Estimates, from a fitted model

Columns: ML-estimated volume per atom [Å³]; ML-estimated indentation hardness [GPa]; ML-estimated enthalpy of formation [eV/at.]; ML-estimated bulk modulus K [GPa]
GaZn₂Li₃F₁₀: 10.7 2.73 -2.92 67
Li3GaMo2(PO7)2: 12.0 4.74 -2.31 55
Co₅V: 11.3 2.97 -0.08 195
V₂CuBa₂O₉: 15.3 5.2 -2.56 69
Mo₂Br₅O₄ (P1): 24 1.59 -1.17 15.0